Task: estimate the ML-r2SCAN+rVV10 result for the orthorhombic Ta$_{3}$N$_{5}$(001)/cubic BaSnO$_{3}$(110) interface, coincidence cell 2 (remark: this method failed a lab check).
Answer: work of separation 1.7 J/m²

Q: What does ML-r2SCAN+rVV10 give for the tetragonal ZrO$_{2}$(100)/cubic ZnAl$_{2}$O$_{4}$(110) interface (remark: this method failed a lab check)?
A: The work of separation is 2.2 J/m².

Q: What does ML-r2SCAN+rVV10 give for the SiC(111)B (F-43m)/hexagonal WSe$_{2}$(0001) interface (remark: this method failed a lab check)?
A: The work of separation is 0.5 J/m².

Task: estimate the ML-r2SCAN+rVV10 result for the body-centered tetragonal In(101)/tetragonal Ba$_{2}$TiSi$_{2}$O$_{8}$(100) interface (remark: this method failed a lab check).
Answer: work of separation 0.5 J/m²

Q: What does ML-r2SCAN+rVV10 give for the orthorhombic InPO$_{4}$(011)/orthorhombic CaTiO$_{3}$(010) interface (remark: this method failed a lab check)?
A: The work of separation is 1.1 J/m².

Q: What does ML-r2SCAN+rVV10 give for the cubic YZn(111)/rhombohedral La$_{4}$Ti$_{3}$O$_{12}$(0001) interface (remark: this method failed a lab check)?
A: The work of separation is 2.3 J/m².

Task: estimate the ML-r2SCAN+rVV10 result for Fm-3m TbAs(100) on P42/mnm MnO2(100) (remark: this method failed a lab check).
Answer: work of separation 1.8 J/m²

Q: What does ML-r2SCAN+rVV10 give for the orthorhombic Bi$_{2}$O$_{2}$S(021)/hexagonal AlN(11-20) interface (remark: this method failed a lab check)?
A: The work of separation is 1.2 J/m².